Surrogate-model predictions

InGaZnO₄ (P2/m, #10), scandium-strontium pair (Sc_{Ga}–Sr_{In}), alloy with ordered site occupancy | surrogate DFT-HSE06 | binding energy (Sc_{Ga}⁰ + Sr_{In}⁰ → (Sc_{Ga}–Sr_{In})⁰, positive if bound): 0 eV
CuAu-I ordered InGaAs2 (P-4m2), Re on Ga's site next to Si on Ga's site, an ordered alloy | surrogate DFT-HSE06 (remark: shallow levels aren't counted) | trap level Et − Ev (1+/2+): 0.17 eV
Si, pair made of silver at a substitutional site and vanadium at a substitutional site | ML-estimated DFT-HSE06 | binding energy (n-type limit, EF = Ec, positive if bound): 1.33 eV
tungstenite (WS₂) (P6₃/mmc, #194), iron-germanium pair (Fe_{W}–Ge_{W}) | surrogate DFT-HSE06 (remark: shallow levels aren't counted) | trap depth Ec − Et (2-/1-): 0.74 eV